These calculated values have been blurred a little, so none is exact

bixbyite In2O3 (Ia-3), substitutional molybdenum on the indium sublattice beside a magnesium atom occupying an indium site by approximate HSE06 (remark: at or just beyond a band edge in HSE06) => +1/0 level, VBM-referenced 2.82 eV
rutile TiO2 (P42/mnm), V_Ti vacancy by approximate HSE06 (remark: sensitive to the host's soft mode; the host may rearrange around v_Ti(0)) => 0/-4 thermodynamic level (from VBM) 1.17 eV
alpha-Al2O3 (R-3c), nearest-neighbour configuration of the O monovacancy and a single Al vacancy by approximate HSE06 => ε(-1/-2) − E_V 5.45 eV
SiGe, ordered as zinc blende (the real alloy is random), B substituting for Si paired with interstitial O by approximate HSE06 (remark: at or just beyond a band edge in HSE06) => +1/-1 ionization level above the VBM -0.39 eV
cubic Y2O3 (Ia-3), Ge on Y's site next to a vacancy of O by approximate HSE06 => thermodynamic +3/+1 level above the valence band 2.48 eV
InGaZnO4 (P2/m), oxygen atom at an interstitial site beside interstitial hydrogen, an ordered alloy by approximate HSE06 => ε(+1/-1) above the valence band maximum 1.62 eV
diamond cubic Si (Fd-3m), Bi_Si-Te_Si pair by approximate HSE06 => transition level above valence band (+1/0) 0.79 eV
B3 AlAs, first-neighbour pair formed by O on the As sublattice and C at a site normally held by As by approximate HSE06 => position of the 0/-2 level above the VBM 1.96 eV